Neural-network predictions for possibly hypothetical materials

ML-r²SCAN predicts that a neutral Si vacancy in Y4ZrSi5 (space group I4/m) (Si-rich) has an energy of formation of 1.8 eV.

ML-r²SCAN gives a neutral Co-site vacancy (V_Co) in CoZrO₃ (space group Pnma) (Co-rich) an energy of formation of 2.8 eV.